Calculated results with some random noise added

1. In0.5Ga0.5As, with In and Ga in alternate (001) planes (the real alloy is mostly random), single Zn atom replacing Ga paired with Si at a site normally held by In at nearest-neighbour distance: approximate HSE06 binding energy (positive if they attract) (Fermi level at mid-gap) -0.09 eV